A fitted model's guesses for real and hypothetical materials:

Within ML-r2SCAN+rVV10, a neutral Pt vacancy in Pt3InTe4 [I-42m] (Pt-rich) is found to have an E_form of 0.49 eV.
Within ML-r2SCAN and HSE06, ZnCuP₂O₇ [#14] is found to have a static relative permittivity of 7.6.
The (10-14) surface of Li2BrCl [R-3m] was studied in ML-r2SCAN, where its surface energy σ equals 0.19 J/m^2.
huntite-type LuAl₃(BO₃)₄ was studied in ML-r2SCAN, where its conduction-band effective mass equals 2.24 mₑ.
Within ML-HSE06, barium indium oxide [#15] is found to have a clamped-ion dielectric permittivity ε(∞) of 3.96.
A Se antisite on the Ga site (Se_Ga) in Cu₂Ga₂TeSe₃ [#5] (defect formation energy minimized over growth conditions) was studied in ML-r2SCAN with HSE06 band edges (remark: further charges may be stable), where its energy of defect formation with the Fermi level at the gap centre equals 2.32 eV.
Ta₅₈Si₂₈Se₁₄ glass (at.%) was studied in ML-r2SCAN+rVV10 (remark: a learned potential made the glass), where its formation energy per atom (E_form) equals -0.35 eV per atom.
Ba₂₉Se₆₃S₈ glass (at.%) was studied in ML-r2SCAN+rVV10 (remark: a learned potential made the glass), where its material density equals 4.88 g/cm³.